Estimates from a network trained on simulations (not simulated directly):

Task: estimate the ML-r2SCAN result for Hf4Zn3Ir4 in R-3m.
Answer: estimated E_gap with SO coupling 0.00 eV

Task: estimate the ML-HSE06 result for Rb3GaV2O8 in P-3m1, No. 164.
Answer: estimated E_gap with SO coupling 5.02 eV

Task: estimate the ML-r2SCAN result for Ca3RhPd in Fmmm, No. 69.
Answer: estimated E_gap with SO coupling 0.00 eV

Task: estimate the ML-HSE06 result for C13H18N4O2S in P-1, No. 2.
Answer: estimated E_gap with SO coupling 4.06 eV

Q: What does ML-r2SCAN+rVV10 give for RbLiPbO3 in P21/m?
A: The estimated E_gap with SO coupling is 1.76 eV.

Task: estimate the ML-HSE06 result for C10H15N9Cd in P-1, No. 2.
Answer: estimated E_gap with SO coupling 4.67 eV

Task: estimate the ML-HSE06 result for Sm2TeO6 in P42/mnm, No. 136 (remark: 4f levels left out).
Answer: estimated E_gap with SO coupling 4.72 eV

Q: What does ML-r2SCAN give for LiTm4Zn36Si in P21/m, No. 11 (remark: 4f levels left out)?
A: The estimated E_gap with SO coupling is 0.00 eV.